Task: estimate the ML-r2SCAN+U result for GaCr<sub>2</sub>LiO<sub>6</sub> (#1).
Answer: magnon bandwidth 141 meV

Q: What does ML-DFT-r2SCAN give for NdPtGe (Pnma)?
A: The elastic constant (C44) is 61.5 GPa.

Q: What does ML-DFT-r2SCAN give for ordered Mg<sub>0.75</sub>Zn<sub>0.25</sub>Pt (#229)?
A: The density is 12.8 g/cm³.

Task: estimate the ML-r2SCAN+rVV10 result for BaCa2Sb2 (P-3m1).
Answer: gap slope with pressure -45 meV/GPa

Q: What does ML-DFT-r2SCAN give for Lu4Zr2Ta6Al2In (P3m1)?
A: The highest plasma frequency is 2.98 eV.

Task: estimate the ML-r2SCAN+rVV10 result for CdCa<sub>4</sub>Se<sub>5</sub> (#79).
Answer: distance to the next conduction band 1.32 eV

Q: What does ML-r2SCAN+rVV10 shifted to the HSE06 gap give for C<sub>10</sub>H<sub>14</sub>F<sub>4</sub>CoN<sub>4</sub> (#15)?
A: The birefringence at long wavelengths is 0.131.

Q: What does ML-DFT-r2SCAN give for InZnIrCa (#12)?
A: The predicted band gap with spin-orbit coupling is 0.00 eV.

Q: What does ML-r2SCAN+rVV10 give for a v<sub>Bi</sub><sup>0</sup> center in Bi<sub>2</sub>Ca<sub>2</sub>O<sub>2</sub>Te<sub>3</sub> (#12) (Bi-rich)?
A: The unrelaxed formation energy is 3.97 eV.

Task: estimate the ML-r2SCAN+U result for Fe<sub>3</sub>B<sub>7</sub>O<sub>13</sub>Br (#161).
Answer: largest spin moment within a sphere 3.44 μB

Q: What does ML-DFT-r2SCAN give for NiZr<sub>6</sub>As<sub>2</sub> (#189)?
A: The lowest plasmon is 17.9 eV.

Task: estimate the ML-r2SCAN+rVV10 result for orthorhombic CsGaSb4 (Pnma).
Answer: hole density of states mass 0.96 m_e